Every entry in this file is a machine-learned estimate of what the listed functional would return, not a calculated or measured result. Some random noise has been added.

Surrogate r²SCAN puts the segregation energy (negative when the best interface site is more stable than a site inside the semiconductor) for the Ni₃Si (Cu3Au type)/Ge(100) heterointerface hosting nitrogen at a site normally held by Ge (remark: an idealized interface) at -2.4 eV.
With surrogate HSE, the binding energy Eb (positive = bound) for neutral pair from neutral constituents for the C_Al–B_i pair in corundum (aluminium oxide) is 5.5 eV.
The entry for the Alᵢ–Coᵢ pair in rhombohedral perovskite lanthanum aluminate records the surrogate HSE E_bind (isolated defects minus complex) for neutral defects as 0.53 eV.
Next is an interface between Re (hcp) and Si(110) containing an interstitial tantalum atom (remark: an idealized interface), where surrogate r²SCAN puts the segregation energy (minimum dopant energy over interface sites minus its energy within the semiconductor) at -2.82 eV.
Surrogate HSE predicts the binding energy E_b (energy cost of separating the pair) for neutral pair from neutral constituents for the Te–C complex (Te_O–C_Si) in alpha-quartz SiO2 to be 1.7 eV.
Surrogate HSE predicts the binding energy Eb (> 0 is attractive) for neutral defects for the (Zr(Si) + In(Si)) complex in hafnon (HfSiO4) to be 0.7 eV.
Method: surrogate HSE; property: attachment energy (one extra neutral interstitial joining a neutral cluster, positive if bound); structure: a single zirconium interstitial bound to the Al2V cluster in Si; value: 2.2 eV.
In this work, the association energy (> 0 is attractive) for neutral pair from neutral constituents for substitutional iron neighboring substitutional aluminum (FeGe–AlGe) in α-Ge at the surrogate HSE level is 0.32 eV.
The surrogate r²SCAN data give the segregation energy (dopant energy at the best interface site minus that inside the semiconductor) for an interstitial boron atom at the Ta₅B₆/Si(110) interface (remark: an idealized interface) as -3.4 eV.
With exchange and correlation described by surrogate HSE, the E_bind for neutral defects (positive = bound) for Ga on Ge's site next to Sr on Ge's site in zinc-blende SiGe (F-43m, an ordered alloy) is 0.4 eV.
Note on a hydrogen–beryllium defect pair (H_{i}–Be_{In}) in CuAu-I ordered In0.5Ga0.5As (ordered mixed crystal): binding energy Eb (positive = bound) for neutral pair from neutral constituents with surrogate HSE is 1.2 eV.
In the case of an interface holding hydrogen at a dose of 1.2e15 cm^-2 between In(101) and Al-terminated γ-LiAlO2-type LiAlO₂(101) (remark: not checked against measurements), the relaxed work of adhesion from surrogate r²SCAN is 0.1 J/m2.
The entry for the Nb–As complex (NbSi–AsGe) in zinc-blende Si0.5Ge0.5 (F-43m, an ordered alloy) records the surrogate HSE binding energy of the complex (positive means attraction) for neutral defects as about 0.87 eV.
